Estimated by a model fitted to DFT

Within estimated r2SCAN+rVV10, the cubic NdCd(100)/cubic LaMg<sub>3</sub>(100) interface is found to have an ideal work of separation (W<sub>sep</sub>) of 2.33 J/m^2.